We used a machine-learned model to estimate what the named method would give for every value below; these are not calculations or measurements. Some random noise has been added.

Estimated r²SCAN | niobium at an interstitial site at the plane of contact between LaGe and Si(110) (remark: an idealized interface) | minimum segregation energy (interface minus semiconductor interior, at the most favourable site) | -2.7 eV
The pairing energy (isolated neutral defects minus neutral pair, positive if bound) that estimated HSE06 assigns to an added zinc atom on top of the layer with the N_S substitutional defect as its nearest neighbour in MoS₂ monolayer is 2.60 eV.
In this work, the relaxed separation energy per unit area for Zn(0001) bonded to HfSi(111) with 6.2 atoms/nm² of chlorine in between (remark: not checked against measurements) at the estimated r²SCAN level is 0.3 J m-2.
The estimated r²SCAN value of the relaxed work of separation (impurity left on the energetically preferred surface) for a layer of In(101) on a substrate of SrO(001) with carbon impurities at 1.3e15 cm⁻² sandwiched between them (remark: not checked against measurements) is 0.3 J m-2.
The E_bind (energy released on pairing) for neutral pair from neutral constituents for the (Ag_i–H_Ge) defect complex in diamond-cubic germanium (Fd-3m, #227), according to estimated HSE06, is about 2.3 eV.
